Estimates for ideal, clean interfaces

WSi2 (110) covered by Ca (001)
functional: ML-r²SCAN+rVV10
remark: this method has passed no lab check, and failed one on pairs that react
work of separation: 2.13 J/m²

rhombohedral RbSmS2 (10-14) deposited on orthorhombic Rh2S3 (010)
functional: ML-r²SCAN+rVV10
work of separation: 0.68 J/m²

orthorhombic Sr2Nb2O7 (010) deposited on orthorhombic InGaN2 (100) [wurtzite (11-20)]
functional: ML-r²SCAN+rVV10
work of separation: 0.81 J/m²

hexagonal LiPd (10-11) deposited on hexagonal NiSb (10-11)
functional: ML-r²SCAN+rVV10
work of separation: 2.19 J/m²

trigonal IrGe4 (0001) deposited on hexagonal Mg (10-11)
functional: ML-r²SCAN+rVV10
work of separation: 2.14 J/m²

cubic ZrRu (110) deposited on cubic FeSi (110)
functional: ML-r²SCAN+rVV10
remark: this method failed a lab check: work of separation
work of separation: 4.38 J/m²

P-3m1 Sm2O2Se(01-11) on Fm-3m LiH(100)
functional: ML-r²SCAN+rVV10
work of separation: 0.47 J/m²

fcc Al (100) deposited on orthorhombic SrSn (010)
functional: ML-r²SCAN+rVV10
work of separation: 0.95 J/m²

tetragonal HfSiS (001) deposited on tetragonal ThOS (001)
functional: ML-r²SCAN+rVV10
remark: this method failed a lab check: work of separation
work of separation: 0.34 J/m²

Ti-terminated Ti2AlC (0001) covered by Ca (001)
functional: ML-r²SCAN+rVV10
remark: this method has passed no lab check, and failed one on pairs that react
work of separation: 2.06 J/m²

Fm-3m Pt(100) on P63/mmc Tm(0001)
functional: ML-r²SCAN+rVV10
work of separation: 5.77 J/m²

tetragonal Ta3B2 (100) deposited on orthorhombic LaRh (010)
functional: ML-r²SCAN+rVV10
work of separation: 2.61 J/m²